Estimates, from a fitted model

Columns: ML-estimated second-order elastic constant C44 [GPa]; ML-estimated volume per atom [Å³]
Nb1.84Cr1.16: 42.8 15.80
PdK₂Br₆: 8.9 30.1
AlTe: 13.5 29.4
YSO4: 41.7 12.81
Mn2Nb2Sc: 50 16.51
Mn₂TiGd₄Se₆S₆: 29.2 22.3
S0.06Te0.94: 26.3 33.2
CsGe₃Br₁₃: 5.3 35.6
MnAlAg2: 67 16.26
Ru₃Mg₄Al [P2₁3, no. 198]: 64 16.16
GaPSe₄: 24.3 26.3
VNbFe: 72 14.20
AgDyS₂: 16.4 22.5
CuLa: 17.0 24.4
Ga₄Ba₃N₆: 38.0 16.00
Ta₀.₉₈Ni₀.₀₀₈Cu₀.₀₀₂Cr₀.₀₁: 75 18.06
NaBaF₃ [Pm3̄m, no. 221]: 29.5 15.60
F₂: 1.66 15.15
Si₂NiSn [Fm3̄m, no. 225]: 52 16.54
Pd0.8Au0.2: 75 15.19
Pr₆Fe₁₁.₇Mn₁.₃Pb: 30.2 18.67
Li6Ce6SiGe9: 47.7 20.8
Ta₀.₈₉V₀.₁₁: 71 17.67
Ti₂B: 132 12.79